Output of a DFT surrogate for real and hypothetical materials.

crystal, theory, remark, estimated Tauc band gap [eV]
"a-Sb-Ga-Te (37 at.% Ga and 20 at.% Te, balance Sb)", ML-r²SCAN with HSE06's shift, a learned potential made the glass; this method failed a lab check, 0.38
a-In-Sn-Ta-Ga-O (cation ratio In:Sn:Ta:Ga = 36:27:27:10), ML-r²SCAN with HSE06's shift, a learned potential made the glass; this method failed a lab check, 3.45
a-Si16.1Al12.9B8.6Zr1.6O47.5N13.4, ML-r²SCAN with HSE06's shift, a learned potential made the glass; this method failed a lab check, 4.95
amorphous Ge40In14S38Te8, ML-r²SCAN with HSE06's shift, a learned potential made the glass; this method failed a lab check, 0.57
a-Si-La-B-O (cation ratio Si:La:B = 87:8:5), ML-r²SCAN with HSE06's shift, a learned potential made the glass; this method failed a lab check, 6.81
a-B-W-O (cation ratio B:W = 56:44), ML-r²SCAN with HSE06's shift, a learned potential made the glass; this method failed a lab check, 4.28
a-Y21.5Al15.5Si3.9La2.1O38.2N18.8, ML-r²SCAN with HSE06's shift, a learned potential made the glass; this method failed a lab check, 4.00
a-La-Al-Zr-Ti-O (cation ratio La:Al:Zr:Ti = 51:20:18:11), ML-r²SCAN with HSE06's shift, a learned potential made the glass; this method failed a lab check, 4.81